# Estimates from a network trained on simulations for known or invented materials (not simulated directly)

With an ML model of a learned potential, we obtain for non-crystalline Ge₁₈Te₈₂ a density of 5.43 g/cm³. With an ML model of a learned potential, we obtain for amorphous Ge28Mg9S39Te24 a density of 3.77 g/cm³.